Machine-learning estimates, not calculations

Fd-3m Ti2C(111) on P213 CoSi(111) / ML-estimated r²SCAN+rVV10 / work of separation 5.1 J m⁻²
film of orthorhombic zirconium pentatelluride (010) on hexagonal titanium silicon carbide (0001) / ML-estimated r²SCAN+rVV10 / work of separation 2.5 J m⁻²
film of hexagonal rhodium monotelluride (10-10) on tetragonal copper indium sulfide (103) / ML-estimated r²SCAN+rVV10 (remark: this method failed a lab check: work of separation) / work of separation 0.6 J m⁻²
film of cubic scandium dodecaboride (110) on cubic copper(100) / ML-estimated r²SCAN+rVV10 / work of separation 3.8 J m⁻²
film of cubic PtAl(100) on hexagonal vanadium phosphide (10-10) / ML-estimated r²SCAN+rVV10 / work of separation 2.2 J m⁻²
film of cubic zirconium dodecaboride (100) on cubic barium fluoride (111) / ML-estimated r²SCAN+rVV10 (remark: this method failed a lab check: work of separation) / work of separation 1 J m⁻²
I4/mmm Pt2Si(101) on Pbca HfO2(010) / ML-estimated r²SCAN+rVV10 (remark: this method failed a lab check: work of separation) / work of separation 1.3 J m⁻²
film of tetragonal indium(001) on cubic scandium trialuminide (100) / ML-estimated r²SCAN+rVV10 / work of separation 1.6 J m⁻²
P6/mmm ZrB2(11-20) on I4/m Ti5Te4(110) / ML-estimated r²SCAN+rVV10 / work of separation 1.9 J m⁻²
film of rhombohedral RbNdS2(0001) on monoclinic arsenic telluride (001) / ML-estimated r²SCAN+rVV10 / work of separation 0.3 J m⁻²
film of cubic aluminum arsenide (110) on cubic rubidium oxide (111) / ML-estimated r²SCAN+rVV10 / work of separation 0.4 J m⁻²
Pm-3m MgPd(110) on R-3c Al2O3(0001) / ML-estimated r²SCAN+rVV10 (remark: this method failed a lab check: work of separation) / work of separation 1.7 J m⁻²
P4/nmm NdSF(001) on I41/amd HfSiO4(101) / ML-estimated r²SCAN+rVV10 / work of separation 1 J m⁻²
I4/mcm CoSn2(110) on P6/mmm ZrB2(10-11) / ML-estimated r²SCAN+rVV10 / work of separation 2.2 J m⁻²
lead(111) coating on rutile-structured tin dioxide (110) / ML-estimated r²SCAN+rVV10 (remark: this method failed a lab check: a work of adhesion's change between two substrates) / work of separation 1 J m⁻²
film of tetragonal HfSiS(001) on tetragonal neodymium oxychloride (001) / ML-estimated r²SCAN+rVV10 (remark: this method failed a lab check: work of separation) / work of separation 0.3 J m⁻²
I4/mcm Fe2B(211) on Fm-3m Li2O(111) / ML-estimated r²SCAN+rVV10 (remark: this method failed a lab check: work of separation) / work of separation 0.9 J m⁻²
film of cubic NiMnSb(110) on hexagonal SrAgP(10-10) / ML-estimated r²SCAN+rVV10 (remark: this method failed a lab check: work of separation) / work of separation 1.1 J m⁻²
film of cubic yttrium dititanate (100) on tetragonal potassium tetrachloropalladate(II) (001) / ML-estimated r²SCAN+rVV10 / work of separation 0.7 J m⁻²
I4/mmm Mn2Au(001) on P63/mmc Nd(0001) / ML-estimated r²SCAN+rVV10 / work of separation 2.7 J m⁻²
P-3m1 TiTe2(0001) on P6/mmm BaAg5(10-10) / ML-estimated r²SCAN+rVV10 / work of separation 1.2 J m⁻²
I4/m Ga2Te5(101) on R-3m YOF(0001) / ML-estimated r²SCAN+rVV10 / work of separation 0.2 J m⁻²
Pm-3m LaCd(100) on P4/mbm KAlF4(001) / ML-estimated r²SCAN+rVV10 (remark: this method failed a lab check: work of separation) / work of separation 0.2 J m⁻²
film of cubic scandium monosulfide (100) on cubic iron(100) / ML-estimated r²SCAN+rVV10 / work of separation 2 J m⁻²